orthorhombic Nb3Pt13 (Amm2, No. 38) by ML-r²SCAN => modulus of rigidity (G) 94 GPa
monoclinic TlRuCl6 (C2/c, No. 15) by ML-r2SCAN+rVV10 => formation energy from the elements -0.85 eV/atom
amorphous Zr52Si31Ba17 oxide by ML-r2SCAN+rVV10 (remark: a learned potential made the glass) => Young's modulus of elasticity 86 GPa
tetragonal V2Cu3NiAg4Au12 (P-4m2, No. 115) by ML-r²SCAN => ω_p 3.74 eV
monolayer MoTe2 on Pt(100) by ML-r2SCAN+rVV10 => unrelaxed work of adhesion 1.73 J/m2
GaP(110)/Cu3NbSe4(100) junction by ML-r2SCAN+rVV10 (remark: this method failed a lab check) => separation work 0.62 J/m2
triclinic NdYGa14O24 (P1, No. 1), (112) face by ML-RPBE => OH adsorption energy using the revised PBE functional of Hammer, Hansen and Nørskov 0.83 eV
Sn(100) on In2O3(0001) (corundum structure) by ML-r2SCAN+rVV10 with HSE06 band edges => electron Schottky barrier -0.49 eV
rhombohedral CoCd3IrO6 (R-3c, No. 167) by ML-r²SCAN => bulk modulus K 152 GPa
LaLuO3(100)/CrB4(101) junction by ML-r2SCAN+rVV10 (remark: this method failed a lab check) => separation work 1.96 J/m2
P4/mmm FePd(101) on Pa-3 RuTe2(111) by ML-r2SCAN+rVV10 with HSE06 band edges (remark: this method failed a lab check) => electron Schottky barrier -0.39 eV
quartz-type GeO2(0001) with a Tl(0001) overlayer by ML-r2SCAN+rVV10 with HSE06 band edges => electron Schottky barrier 0.15 eV
monoclinic HgSiSe3 (P21/c, No. 14) by ML-r2SCAN+rVV10 => hole effective mass 1.25 m0
InAs/Al0.9375Ga0.0625As0.5625P0.4375 on InP(001) by ML-HSE06 + spin-orbit coupling (remark: this method failed a lab check) => ΔE_v (first layer relative to the second layer) 0.58 eV
monoclinic Ga2TiO2 (P21, No. 4) by ML-r²SCAN => bulk modulus K 74 GPa
tetragonal Y3Pd2Ga (P4/mmm, No. 123) by ML-r²SCAN => ω_p 4.64 eV